Estimates, from a fitted model

Each compound, then its ML-estimated highest Γ-point phonon frequency [cm⁻¹]
Li2Gd2Ti3O10, 849
Mg2RuH6 (Fm-3m, #225), 1969
NbO9Si3Tl, 1183
MnS2Cl, 461
SrCu2P2H2O9, 2278
Fe3Ag4PSe6S3, 448
Rb2PtN2, 1079
Gd3FeAs, 207
BiRhSe, 223
Pbcm NaCoC4S4, 1556
Li4Na2Ge6O15, 924
VAlWSe7, 442
Ca3O7Yb2, 651
GaCuO3, 723
K2SnBr4, 157
Sb2Se1.3Te1.7, 179
Rb2ZnF4 (Pnma, #62), 436
HfBr4, 260
TiTaO, 536
InCrTe3, 235
ZnIn5O8, 646
BaSnCl4 (P4/nmm, #129), 247
Ba2Mn0.8Cu0.2WO6, 836
Mn0.28Zn0.72CO3, 1487